Estimates, from a fitted model

Here, Hf0.02Ti0.98SiO4 has an ML-estimated highest phonon frequency of 1030 cm^-1.